Surrogate-model predictions

{"compound": "P6/mmm MgB2(10-10) on Pmmn RuB2(100)", "method": "ML-estimated r2SCAN+rVV10", "separation work [J/m²]": 3.65}
{"compound": "NbAs2(001) [C2/m] grown on GeSe(100) [Pnma]", "method": "ML-estimated r2SCAN+rVV10", "remark": "this method failed a lab check: work of separation", "separation work [J/m²]": 1.72}
{"compound": "Ir(100) [Fm-3m] grown on Ti2N(110) [P42/mnm]", "method": "ML-estimated r2SCAN+rVV10", "separation work [J/m²]": 6.1}
{"compound": "V3Sb(110) [Pm-3n] grown on W5Si3(110) [I4/mcm]", "method": "ML-estimated r2SCAN+rVV10", "separation work [J/m²]": 5.7}
{"compound": "Pmmn Cu3Al(021) on Pnma BaCu2Se2(100)", "method": "ML-estimated r2SCAN+rVV10", "remark": "this method failed a lab check: work of separation", "separation work [J/m²]": 1.99}
{"compound": "CoAl(110) in contact with NbN(001)", "method": "ML-estimated r2SCAN+rVV10", "remark": "this method has passed no lab check, and failed one on pairs that react", "ideal work of separation (W_sep) [J/m²]": 2.59}
{"compound": "SiSe2(110) [Ibam] grown on Si(100) [Fd-3m]", "method": "ML-estimated r2SCAN+rVV10", "separation work [J/m²]": 0.4}
{"compound": "R-3 SbI3(0001) on Fm-3m Mg2Si(111)", "method": "ML-estimated r2SCAN+rVV10", "separation work [J/m²]": 0.56}
{"compound": "ZrRh3(111) [Pm-3m] grown on LiO(0001) [P63/mmc]", "method": "ML-estimated r2SCAN+rVV10", "remark": "this method failed a lab check: work of separation", "separation work [J/m²]": 3.91}
{"compound": "Rh(110) [Fm-3m] grown on Mo(110) [Im-3m]", "method": "ML-estimated r2SCAN+rVV10", "separation work [J/m²]": 5.39}
{"compound": "Fm-3m HfB12(111) on Pnma TcP3(100)", "method": "ML-estimated r2SCAN+rVV10", "remark": "this method failed a lab check: work of separation", "separation work [J/m²]": 3.03}
{"compound": "I4/mcm W5Si3(100) on I-42d CuBSe2(110)", "method": "ML-estimated r2SCAN+rVV10", "remark": "this method failed a lab check: work of separation", "separation work [J/m²]": 1.35}
{"compound": "R-3 ZnPtF6(01-12) on P3121 AlPO4(10-10)", "method": "ML-estimated r2SCAN+rVV10", "separation work [J/m²]": 1.05}
{"compound": "Pnma PdSi(101) on Cmcm LaRh(001)", "method": "ML-estimated r2SCAN+rVV10", "separation work [J/m²]": 2.55}
{"compound": "RhTe(10-10) [P63/mmc] grown on AuSn4(110) [Ccce]", "method": "ML-estimated r2SCAN+rVV10", "separation work [J/m²]": 1.01}
{"compound": "R3m GeTe(11-20) on Fm-3m SnF3(110)", "method": "ML-estimated r2SCAN+rVV10", "separation work [J/m²]": 0.39}